Output of a DFT surrogate for materials that may not exist.

We ran ML-r2SCAN+rVV10 on amorphous Si91Zr9 oxynitride with 50% N (remark: a learned potential made the glass) and found that its Young's modulus E is 157 GPa.
When a-GeTeSe (atomic ratio Ge:Te:Se = 16:25:59) is calculated with ML-r2SCAN+rVV10 (remark: a learned potential made the glass), the Young's modulus E is 15 GPa.
When ZrAlB metallic glass (atomic ratio Zr:Al:B = 75:13:12) is calculated with ML-r2SCAN (remark: a learned potential made the glass; the modulus is about 15% above a fully relaxed glass's), the Young's modulus E is 87 GPa.
When amorphous Mo61Ta25B14 oxide is calculated with ML-r2SCAN+rVV10 (remark: a learned potential made the glass), the Young's modulus E is 49 GPa.
We ran ML-r2SCAN+rVV10 on a-Y–P–Hf–O (23.1 at.% Y, 6.8 at.% P, 6.1 at.% Hf and 64 at.% O) (remark: a learned potential made the glass) and found that its Young's modulus E is 105 GPa.
When a-GaTeSe (atomic ratio Ga:Te:Se = 39:21:40) is calculated with ML-r2SCAN+rVV10 (remark: a learned potential made the glass), the Young's modulus E is 33 GPa.
When a-Si–B–Al–O (21.4 at.% Si, 11.1 at.% B, 3.2 at.% Al and 64.3 at.% O) is calculated with ML-r2SCAN+rVV10 (remark: a learned potential made the glass), the Young's modulus E is 52 GPa.
When a-Bi–Ca–O (31.6 at.% Bi, 10.5 at.% Ca and 57.9 at.% O) is calculated with ML-r2SCAN+rVV10 (remark: a learned potential made the glass), the Young's modulus E is 42 GPa.
We ran ML-r2SCAN+rVV10 on amorphous Hf45Zn36Lu10La9 oxide (remark: a learned potential made the glass) and found that its Young's modulus E is 115 GPa.
We ran ML-r2SCAN on NiAlB metallic glass (atomic ratio Ni:Al:B = 59:26:15) (remark: a learned potential made the glass; the modulus is about 15% above a fully relaxed glass's) and found that its Young's modulus E is 138 GPa.
We ran ML-r2SCAN on amorphous Ni61Ta26Co5W8 (remark: a learned potential made the glass; the modulus is about 15% above a fully relaxed glass's) and found that its Young's modulus E is 155 GPa.
When a-Ti–La–Zr–O (19.5 at.% Ti, 13.1 at.% La, 2.8 at.% Zr and 64.5 at.% O) is calculated with ML-r2SCAN+rVV10 (remark: a learned potential made the glass), the Young's modulus E is 103 GPa.
We ran ML-r2SCAN+rVV10 on a-Ga–Zn–Si–O (14.5 at.% Ga, 13.3 at.% Zn, 12.4 at.% Si and 59.8 at.% O) (remark: a learned potential made the glass) and found that its Young's modulus E is 84 GPa.
We ran ML-r2SCAN+rVV10 on amorphous Al55B21Ag13Y11 oxide (remark: a learned potential made the glass) and found that its Young's modulus E is 105 GPa.
When a-GeSbTeSe (atomic ratio Ge:Sb:Te:Se = 18:11:9:62) is calculated with ML-r2SCAN+rVV10 (remark: a learned potential made the glass), the Young's modulus E is 16 GPa.
We ran ML-r2SCAN on CoYB metallic glass (atomic ratio Co:Y:B = 74:3:23) (remark: a learned potential made the glass; the modulus is about 15% above a fully relaxed glass's) and found that its Young's modulus E is 174 GPa.